These calculated values have been blurred a little, so none is exact

Formula & Symmetry & System & Method & Remark & Result \\
\hline
monoclinic HfO2 & P21/c & S occupying one O site in the first coordination shell of an empty O lattice site & approximate HSE06 & S_O–v_O(+8) is lower with its parts further apart; S_O–v_O(+8) has rearranged away from the named sites; S_O–v_O(+8) may not be converged; the host may rearrange around S_O–v_O(+8); the host may rearrange around S_O(+6); S_O(+6) may not be converged; a level of S_O–v_O may be missing & binding energy (positive if they attract) (S_O(+6) + v_O(+2) → S_O–v_O(+8)) -1.79 eV \\
4H-SiC & - & N-on-C substitution next to Si at a site normally held by C & approximate HSE06 & at or just beyond a band edge in HSE06 & ε(+2/+1) − E_V 0.16 eV \\